Surrogate-model predictions

surrogate HSE06 hybrid DFT run on β-Si3N4, C(Si)–Ga(N) finished: binding energy ((C(Si)–Ga(N))[−] formed from C(Si)[0] + Ga(N)[−], energy cost of separating the pair) = 3.06 eV
ML-predicted HSE06 hybrid DFT run on wurtzite AlN in P63mc, B on Al's site next to C on Al's site finished: binding energy ((B(Al)–C(Al))[−] formed from B(Al)[0] + C(Al)[−], energy cost of separating the pair) = 0.93 eV
ML-predicted HSE06 hybrid DFT run on beta-SiC, B(C)–Mo(C) finished: binding energy ((B(C)–Mo(C))[0] formed from B(C)[−] + Mo(C)[+], energy cost of separating the pair) = 0.81 eV
estimated HSE06 hybrid DFT run on cuprite Cu2O, Al(Cu)–Li(i) finished: binding energy ((Al(Cu)–Li(i))[+] formed from Al(Cu)[0] + Li(i)[+], energy cost of separating the pair) = 0.06 eV
estimated HSE06 hybrid DFT run on zinc-blende GaP in F-43m, Fe on Ga's site next to interstitial Li finished: binding energy (neutral pair from neutral constituents, energy cost of separating the pair) = 1.99 eV
ML-estimated HSE06 hybrid DFT run on HfZrO4 in Pc, As(Hf)–F(i), compositionally ordered alloy finished: binding energy ((As(Hf)–F(i))[2+] formed from As(Hf)[+] + F(i)[+], energy cost of separating the pair) = 0.25 eV
ML-HSE06 hybrid DFT run on bixbyite In2O3, Ca(In)–Sr(In) finished: binding energy (neutral pair from neutral constituents, energy cost of separating the pair) = 0.74 eV
ML-estimated HSE06 hybrid DFT run on zinc-blende SiGe, F(Ge)–Cr(i), compositionally ordered alloy finished: binding energy ((F(Ge)–Cr(i))[−] formed from F(Ge)[−] + Cr(i)[0], energy cost of separating the pair) = 1.85 eV
ML-HSE06 hybrid DFT run on tetragonal SrTiO3 in I4/mcm, V(O)–Ni(i) finished: binding energy ((V(O)–Ni(i))[2+] formed from V(O)[2+] + Ni(i)[0], energy cost of separating the pair) = 0.31 eV
ML-HSE06 hybrid DFT run on zinc-blende ZnTe, V(Zn)–V(Zn) finished: binding energy ((V(Zn)–V(Zn))[3−] formed from V(Zn)[2−] + V(Zn)[−], energy cost of separating the pair) = -0.22 eV
ML-predicted HSE06 hybrid DFT run on alpha-Al2O3 in R-3c, Be(Al)–Cd(Al) finished: binding energy ((Be(Al)–Cd(Al))[2+] formed from Be(Al)[+] + Cd(Al)[+], energy cost of separating the pair) = 0.34 eV
estimated HSE06 hybrid DFT run on monoclinic HfO2 in P2_1/c, Se(O)–Si(Hf) finished: binding energy ((Se(O)–Si(Hf))[2+] formed from Se(O)[2+] + Si(Hf)[0], energy cost of separating the pair) = 2.13 eV
ML-HSE06 hybrid DFT run on diamond cubic Si in Fd-3m, Ag on Si's site next to interstitial C finished: binding energy (neutral pair from neutral constituents, energy cost of separating the pair) = 1.44 eV
ML-estimated HSE06 hybrid DFT run on zinc-blende GaAs, Ge(Ga)–H(i) finished: binding energy ((Ge(Ga)–H(i))[0] formed from Ge(Ga)[+] + H(i)[−], energy cost of separating the pair) = 0.75 eV
ML-predicted HSE06 hybrid DFT run on zinc-blende ZnSe in F-43m, F on Se's site next to Mo on Zn's site finished: binding energy ((F(Se)–Mo(Zn))[−] formed from F(Se)[−] + Mo(Zn)[0], energy cost of separating the pair) = 1.01 eV
ML-HSE06 hybrid DFT run on α-quartz SiO2 in P3_221, S(O)–Y(Si) finished: binding energy ((S(O)–Y(Si))[−] formed from S(O)[0] + Y(Si)[−], energy cost of separating the pair) = 0.52 eV
estimated HSE06 hybrid DFT run on cubic Sc2O3 in Ia-3, Ca(Sc)–Cr(i) finished: binding energy ((Ca(Sc)–Cr(i))[+] formed from Ca(Sc)[−] + Cr(i)[2+], energy cost of separating the pair) = 0.83 eV
estimated HSE06 hybrid DFT run on monoclinic GaInO4Zn in P2/m, complex formed by boron at the zinc position and lutetium at the gallium position, ordered alloy phase finished: binding energy ((B(Zn)–Lu(Ga))[2+] formed from B(Zn)[+] + Lu(Ga)[+], energy cost of separating the pair) = 0.25 eV
estimated HSE06 hybrid DFT run on wurtzite ZnO in P6_3mc, P(O)–Re(Zn) finished: binding energy (neutral pair from neutral constituents, energy cost of separating the pair) = 2.24 eV
ML-predicted HSE06 hybrid DFT run on tetragonal tin monoxide, complex of a Ga substitutional on Sn and a Re substitutional on Sn finished: binding energy (Fermi energy at the conduction band edge, energy cost of separating the pair) = 0.39 eV
ML-estimated HSE06 hybrid DFT run on hexagonal La2O3, Mo(La)–N(O) finished: binding energy ((Mo(La)–N(O))[8+] formed from Mo(La)[3+] + N(O)[5+], energy cost of separating the pair) = -1.01 eV
surrogate HSE06 hybrid DFT run on diamond-cubic Ge in Fd-3m, Li on Ge's site next to Sn on Ge's site finished: binding energy ((Li(Ge)–Sn(Ge))[3−] formed from Li(Ge)[3−] + Sn(Ge)[0], energy cost of separating the pair) = -0.06 eV
estimated HSE06 hybrid DFT run on monoclinic ZrO2 in P2_1/c, As(O)–Ga(Zr) finished: binding energy (neutral pair from neutral constituents, energy cost of separating the pair) = 3.3 eV
estimated HSE06 hybrid DFT run on zinc-blende InP in F-43m, Ag on In's site next to C on In's site finished: binding energy ((Ag(In)–C(In))[0] formed from Ag(In)[−] + C(In)[+], energy cost of separating the pair) = 0.68 eV
ML-estimated HSE06 hybrid DFT run on rutile SnO2 in P42/mnm, Sr on Sn's site next to interstitial F finished: binding energy (Fermi energy at the conduction band edge, energy cost of separating the pair) = -0.16 eV
estimated HSE06 hybrid DFT run on beta-Ga2O3 in C2/m, S(O)–Na(i) finished: binding energy ((S(O)–Na(i))[3+] formed from S(O)[2+] + Na(i)[+], energy cost of separating the pair) = -0.5 eV
surrogate HSE06 hybrid DFT run on wurtzite BeO in P63mc, C on Be's site next to interstitial Cr finished: binding energy ((C(Be)–Cr(i))[4+] formed from C(Be)[2+] + Cr(i)[2+], energy cost of separating the pair) = -1.84 eV
ML-predicted HSE06 hybrid DFT run on bixbyite Y2O3, C(O)–Zn(Y) finished: binding energy ((C(O)–Zn(Y))[2−] formed from C(O)[−] + Zn(Y)[−], energy cost of separating the pair) = 0.69 eV
ML-predicted HSE06 hybrid DFT run on ZrSiO4 in I41/amd, Cu on Si's site next to La on Si's site finished: binding energy ((Cu(Si)–La(Si))[−] formed from Cu(Si)[0] + La(Si)[−], energy cost of separating the pair) = 0.71 eV
surrogate HSE06 hybrid DFT run on 2H-MoS2 in P63/mmc, Na on Mo's site next to W on Mo's site finished: binding energy ((Na(Mo)–W(Mo))[3−] formed from Na(Mo)[3−] + W(Mo)[0], energy cost of separating the pair) = -0.05 eV
surrogate HSE06 hybrid DFT run on zinc-blende AlAs in F-43m, B on Al's site next to Cd on Al's site finished: binding energy ((B(Al)–Cd(Al))[−] formed from B(Al)[0] + Cd(Al)[−], energy cost of separating the pair) = 0.13 eV
ML-HSE06 hybrid DFT run on zinc-blende CdTe, Ta(Cd)–Na(i) finished: binding energy (neutral pair from neutral constituents, energy cost of separating the pair) = -0.26 eV